Crystal, Symmetry, Theory, 650 nm reflectance [%]
Ba2Zn11, Pm-3, ML-DFT (r2SCAN), 64
ZrVC, P3m1, ML-DFT (r2SCAN), 51
AgCu4Al5, R-3c, ML-DFT (r2SCAN), 67
Ca2LaPt4Sn3, P-4m2, ML-DFT (r2SCAN), 52
Ba4LaCu5, P4/mmm, ML-DFT (r2SCAN), 34
Zn8AlP2, C2/m, ML-DFT (r2SCAN), 63
Y2Au2Ca, C2/m, ML-DFT (r2SCAN), 60
Ti2Be2Au, P4/mbm, ML-DFT (r2SCAN), 54
La6Pt2C, P-3m1, ML-DFT (r2SCAN), 55
SmSbSi, P-62m, ML-DFT (r2SCAN), 52
ScAuIn, P4mm, ML-DFT (r2SCAN), 58
BaCaAu2Ga2, P-3m1, ML-DFT (r2SCAN), 58